Machine-learning estimates, not calculations

formula & symmetry & system & theory & remark & result \\
\hline
monoclinic HfO2 & No. 14 & N_i-N_i pair & ML-predicted DFT-HSE06 & - & association energy (> 0 is attractive) for (N_i–N_i)[-2] from N_i[-1] + N_i[-1] 0.64 eV \\
4H-CSi & - & Ti_Si-Be_i pair & ML-DFT-HSE06 & - & association energy (> 0 is attractive) for (Ti_Si–Be_i)[+2] from Ti_Si[0] + Be_i[+2] 0.77 eV \\
w-AlN & - & Cl_N-In_Al pair & estimated DFT-HSE06 & - & association energy (> 0 is attractive) for neutral defects 0.6 eV \\
monoclinic O2Zr & - & diffusion of zirconium-site beryllium via zirconium vacancies, net charge -6 & ML-DFT-r2SCAN & - & migration barrier 1.92 eV \\
diamond cubic Si & Fd-3m & Sb on Si's site next to Zn on Si's site & ML-predicted DFT-HSE06 & - & association energy (> 0 is attractive) for Fermi energy at the conduction band edge 1.2 eV \\
beta-Ga2O3 & - & Li_Ga-F_i pair & ML-predicted DFT-HSE06 & shallow levels aren't counted & acceptor ionization energy (0/-1) 1.49 eV \\